Approximate values from a learned model for possibly hypothetical materials (not simulated directly)

Calculations on orthorhombic MgFe₂O(AsO₄)₂ (space group Pnma, No. 62) with ML-r2SCAN+U yield an effective mass of holes in the c direction of 10.8 m_0.
Calculations on monoclinic TlV₂P₅O₁₆ (space group Pc, No. 7) with ML-r2SCAN+U yield an effective mass of holes in the c direction of 10.6 m_0.